ML estimates for possibly hypothetical materials:

ML-r2SCAN with HSE06 band edges run on BaSi6 on Si(001), with segregated Ca (remark: this method failed a lab check) finished: electron barrier = 0.35 eV
ML-r2SCAN+rVV10 run on C16H26O2Se2 (space group P-1, no. 2) finished: energy of formation = -0.16 eV per atom
ML-DFT (r2SCAN) run on Ta–Si–Pb–O glass (16.1 at.% Ta, 12.9 at.% Si, 2.5 at.% Pb and 68.5 at.% O) (remark: a learned potential made the glass) finished: static dielectric constant = 10.6
ML-DD-RSH-CAM with spin-orbit coupling run on Li2BaSiSe4 (space group I-42m, no. 121) finished: predicted band gap = 3.46 eV
ML-DFT (r2SCAN) run on sodium lithium technetium oxide (Na3Li2TcO6) (space group C2/m, no. 12) finished: energy of formation = -1.87 eV per atom
ML-r2SCAN+rVV10 with HSE06 band edges run on Pnma GeSe(100) on R-3m NiCl2(0001) finished: valence offset (film less substrate) = 2.84 eV
ML-DFT (r2SCAN) run on zinc hafnium oxide (Zn2Hf5O12) (space group P-1, no. 2) finished: bulk modulus = 188 GPa
ML-r2SCAN with HSE06 band edges run on gadolinium monosilicide/gallium nitride (0001) metal-semiconductor junction (remark: this method failed a lab check; 4f levels left out) finished: electron barrier = 0.49 eV
ML-DFT (r2SCAN) run on copper cobalt silicide (CuCo6Si5) (space group Cmmm, no. 65) finished: bulk modulus = 241 GPa
ML-DFT (r2SCAN) run on In21Se56Si23 glass (remark: a learned potential made the glass) finished: static dielectric constant = 12.9
ML-HSE06 + spin-orbit coupling run on InxAl1−xSb (x = 0.3125)/AlxGa1−xSb (x = 0.0625), coherently strained to (001)-oriented In0.6875Ga0.3125Sb (remark: this method failed a lab check) finished: electron barrier from the first layer into the second = -0.70 eV
ML-r2SCAN+rVV10 run on platinum selenide (Pt4Se) (space group P-42_1c, no. 114), (211) surface finished: surface energy = 1.35 J/m²
ML-r2SCAN+rVV10 run on Sc6CP2S3 (space group C2/m, no. 12) (remark: without LO-TO splitting) finished: top optical phonon = 463 cm⁻¹
ML-r2SCAN+rVV10 run on Mg3LiZn2Bi2O (space group Immm) finished: predicted band gap = 0.00 eV
ML-r2SCAN+D4 run on Ca9As2Se6 (space group Cmcm, no. 63) finished: predicted band gap = 1.22 eV
ML-DFT (r2SCAN) run on amorphous Ga90Hf10 oxynitride with 44% N (remark: a learned potential made the glass) finished: static dielectric constant = 13.9